Learned estimates of DFT results for real and hypothetical materials (not first-principles results).

| formula | symmetry | theory | remark | result |
|---|---|---|---|---|
| orthorhombic CoZrSi (1 0 2) surface | Pnma | an ML model of the study of adsorption in HSE06 (starting from r2SCAN's structures) | - | E_ads of H₂O (HSE06) -1.08 eV |
| YHfTaB6 | P6mm | ML-r²SCAN | - | ΔHf -0.87 eV per atom |
| Im3̄m Na(110)/R3m BaTiO₃(112̄0) stack | - | ML-r2SCAN+rVV10 with HSE06 band edges | this method failed a lab check | ΦBn 0.20 eV |
| Er3LiGeS7 | P63 | ML-r²SCAN | - | static dielectric constant κ 15.7 |
| orthorhombic Al₂GaSr₆ | Immm | ML-r²SCAN | - | ΔHf -0.17 eV per atom |
| Sb(0001) contact to ML SnSe | - | ML-r2SCAN+rVV10 | - | unrelaxed separation energy per unit area 0.37 J/m^2 |
| Si(111) with a TiIr overlayer | - | ML-r²SCAN | - | specific interfacial energy 0.19 J/m^2 |
| amorphous Ta29Si8Te48Se15 | - | ML-r²SCAN | a learned potential made the glass | static relative permittivity 17.2 |